These calculated values have been blurred a little, so none is exact

We ran approximate hybrid DFT (HSE06) on the (Si(Zn) + In(Zn)) complex in zinc oxide and found that its complex binding energy (Fermi energy at the conduction band edge, positive means attraction) is -1.14 eV. When the (F(i) + B(Si)) complex in 4H-silicon carbide is calculated with approximate hybrid DFT (HSE06) (remark: B_Si–F_i can rearrange into a lower defect), the (0/−2) defect level above the top of the valence band is 2.39 eV. We ran approximate hybrid DFT (HSE06) on the (Pt(Si) + C(Si)) complex in silicon and found that its complex binding energy ((C(Si)–Pt(Si))′ from C(Si)× + Pt(Si)′, positive means attraction) is 0.44 eV. We ran approximate hybrid DFT (HSE06) on Ge on Al's site next to Y on Al's site in wurtzite AlN in P63mc (remark: the host may rearrange around Ge_Al–Y_Al(-1); the host may rearrange around Ge_Al–Y_Al(-2); some electrons of Ge_Al–Y_Al(-2) may be the host's own; a lower state of Ge_Al–Y_Al(-2) may be missing) and found that its (−1/−2) defect level above the top of the valence band is 5.74 eV. When the (F(O) + F(O)) complex in β-gallium oxide in C2/m is calculated with approximate hybrid DFT (HSE06), the complex binding energy (neutral pair from neutral constituents, positive means attraction) is 0.08 eV. When the (Ge(Si) + C(Si)) complex in β-silicon nitride is calculated with approximate hybrid DFT (HSE06), the complex binding energy (neutral pair from neutral constituents, positive means attraction) is -0.13 eV. When the (H(i) + Si(Ga)) complex in gallium phosphide is calculated with approximate hybrid DFT (HSE06), the complex binding energy (neutral pair from neutral constituents, positive means attraction) is 2.25 eV. When the (V(O) + Al(Zr)) complex in HZO in Pc (atomically ordered alloy) is calculated with approximate hybrid DFT (HSE06), the complex binding energy ((Al(Zr)–V(O))• from Al(Zr)′ + V(O)••, positive means attraction) is 0.74 eV. When the (Y(Hf) + Sr(Hf)) complex in monoclinic hafnium oxide in P21/c is calculated with approximate hybrid DFT (HSE06) (remark: the host may rearrange around Sr_Hf–Y_Hf(-1)), the (−1/−3) defect level below the bottom of the conduction band is 3.86 eV. We ran approximate hybrid DFT (HSE06) on the (H(i) + C(N)) complex in sinoite (disilicon dinitride oxide) (remark: C_N–H_i(-2) is lower with its parts further apart) and found that its complex binding energy ((C(N)–H(i))′′ from C(N)′ + H(i)′, positive means attraction) is -0.04 eV. We ran approximate hybrid DFT (HSE06) on Ca on Zr's site next to N on O's site in monoclinic ZrO2 in P21/c (remark: the host may rearrange around Ca_Zr–N_O(0); Ca_Zr–N_O(-1) has rearranged away from the named sites; the host may rearrange around Ca_Zr–N_O(-1)) and found that its (0/−1) defect level above the top of the valence band is 2.14 eV. We ran approximate hybrid DFT (HSE06) on the (V(Ga) + C(N)) complex in gallium nitride (remark: C_N–v_Ga(+4) can rearrange into a lower defect; C_N–v_Ga(+2) can rearrange into a lower defect; C_N–v_Ga can rearrange into a lower defect) and found that its (+4/+2) defect level above the top of the valence band is 0.53 eV. When the (H(i) + V(Ge)) complex in alpha-quartz germanium dioxide in P3121 is calculated with approximate hybrid DFT (HSE06) (remark: v_Ge–H_i can rearrange into a lower defect; v_Ge can rearrange into a lower defect), the complex binding energy ((V(Ge)–H(i))× from V(Ge)′ + H(i)•, positive means attraction) is 2.58 eV. We ran approximate hybrid DFT (HSE06) on the (Li(i) + N(As)) complex in gallium arsenide and found that its complex binding energy (neutral pair from neutral constituents, positive means attraction) is -0.53 eV. We ran approximate hybrid DFT (HSE06) on the (Li(i) + B(Ge)) complex in germanium and found that its complex binding energy ((B(Ge)–Li(i))× from B(Ge)′ + Li(i)•, positive means attraction) is 0.47 eV. We ran approximate hybrid DFT (HSE06) on the (F(i) + F(i)) complex in fluorite calcium fluoride and found that its complex binding energy (Fermi energy at mid-gap, positive means attraction) is 0.03 eV. We ran approximate hybrid DFT (HSE06) on the (Se(P) + Se(P)) complex in indium phosphide and found that its complex binding energy (neutral pair from neutral constituents, positive means attraction) is -0.63 eV. When the (Cu(i) + N(O)) complex in alpha-quartz silica in P3221 is calculated with approximate hybrid DFT (HSE06), the complex binding energy ((N(O)–Cu(i))× from N(O)′ + Cu(i)•, positive means attraction) is 2.09 eV. When vanadium migration by the interstitial mechanism in TiO2 in I41/amd (anatase, charge +5) is calculated with approximate DFT (r2SCAN), the migration barrier for 3D percolation is 1.51 eV. When N on O's site next to interstitial H in hexagonal La2O3 in P-3m1 is calculated with approximate hybrid DFT (HSE06) (remark: the host may rearrange around N_O–H_i(+6); N_O–H_i(+6) may not be converged; N_O–H_i(+5) may not be converged), the (+6/+5) defect level above the top of the valence band is 0.76 eV. We ran approximate hybrid DFT (HSE06) on a vacancy of O next to a vacancy of O in θ-Al2O3 in C2/m and found that its complex binding energy ((V(O)–V(O))•• from V(O)× + V(O)••, positive means attraction) is 0.4 eV. When P on Ge's site next to a vacancy of Ge in zinc-blende SiGe in F-43m (an ordered alloy) is calculated with approximate hybrid DFT (HSE06) (remark: P_Ge–v_Ge(-1) can rearrange into a lower defect; the host may rearrange around P_Ge–v_Ge(-1); P_Ge–v_Ge can rearrange into a lower defect; v_Ge(-3) can rearrange into a lower defect), the complex binding energy (Fermi energy at the conduction band edge, positive means attraction) is 1.49 eV. When the (Sn(In) + N(O)) complex in bixbyite indium oxide is calculated with approximate hybrid DFT (HSE06) (remark: the host may rearrange around N_O–Sn_In(+3)), the complex binding energy ((N(O)–Sn(In))••• from N(O)•• + Sn(In)•, positive means attraction) is -0.4 eV. We ran approximate DFT (r2SCAN) on Ar migration by the interstitial mechanism in AlAs in F-43m (zinc-blende, charge 0) and found that its migration barrier for 3D percolation is 1.04 eV. We ran approximate hybrid DFT (HSE06) on the (V(W) + P(Se)) complex in 2H-tungsten diselenide (remark: P_Se–v_W(0) can rearrange into a lower defect; P_Se–v_W can rearrange into a lower defect) and found that its (0/−1) defect level above the top of the valence band is -0.04 eV. When the (Si(Ga) + Si(Ga)) complex in IGZO in P2/m (atomically ordered alloy) is calculated with approximate hybrid DFT (HSE06), the complex binding energy (Fermi energy at the valence band edge, positive means attraction) is 0.14 eV.